## Sc₂PdO₄ (space group P1)
ML-r2SCAN+U, with HSE06's ε∞ results
static relative permittivity: 15.9

## LiB₃Se₂O₁₄H₆ (space group P2₁/m)
ML-r2SCAN+U and HSE06 results
static relative permittivity: 5.78

## Cu₂YBiO₄ (space group P1̄)
ML-r2SCAN results
static relative permittivity: 14.9

## ScInO3 (space group P63/mmc)
ML-r2SCAN results
static relative permittivity: 16.8

## PuF3 (space group P63/mmc)
ML-r2SCAN and HSE06 results
static relative permittivity: 12.9

## orthorhombic NH₄MnF₃ perovskite
ML-r2SCAN+U+rVV10 and HSE06 results
static relative permittivity: 7.3

## VPtKO₄ (space group P4₂/mnm)
ML-r2SCAN and r2SCAN+rVV10 results
static relative permittivity: 6.9

## Na2GaBO4 (space group I-4)
ML-r2SCAN results
static relative permittivity: 7.3

## ZnNa₂Te₂ (space group Ibam)
ML-r2SCAN results
static relative permittivity: 11.7

## YB₃O₆ (space group C2/c)
ML-r2SCAN, with HSE06's ε∞ results
static relative permittivity: 8.2

## VSrO₃F (space group P2₁/c)
ML-r2SCAN results
static relative permittivity: 11.6

## Ga₂BaSi₂O₈ (space group C2/c)
ML-r2SCAN results
static relative permittivity: 8.0

## SnK₂Se₂ (space group P2₁/c)
ML-r2SCAN+rVV10 results
static relative permittivity: 9.0

## Cu₂RaO₃ (space group Cmmm)
ML-r2SCAN+U, with HSE06's ε∞ results
static relative permittivity: 11.5

## AgGa₄Zn₂Al₅Te₄S₁₂ (space group C2)
ML-r2SCAN results
static relative permittivity: 8.8

## CuSbSe₂ (space group I4̄2d)
ML-r2SCAN results
static relative permittivity: 29.5

## MgYLiN₂ (space group P3m1)
ML-r2SCAN results
static relative permittivity: 20.3

## FeSe (space group P2₁/m)
ML-r2SCAN and r2SCAN+rVV10 results
static relative permittivity: 13.3

## ordered Ba₄.₅Ca₁.₅Sc₂Fe₄O₁₅ (space group P1)
ML-r2SCAN+U, with HSE06's ε∞ results
static relative permittivity: 22.6

## FrFeS₂O₈ (space group P3̄)
ML-r2SCAN+U and HSE06 results
static relative permittivity: 7.6

## RbZn₂AlO₃Cl₂ (space group R32)
ML-r2SCAN results
static relative permittivity: 5.36

## PaInO₄ (space group I4₁/a)
ML-r2SCAN results
static relative permittivity: 36.1

## NiGeTeO₆ (space group P2₁)
ML-r2SCAN+U and HSE06 results
static relative permittivity: 10.5

## TaHfCrO₆ (space group P4₂nm)
ML-r2SCAN+U and HSE06 results
static relative permittivity: 23.4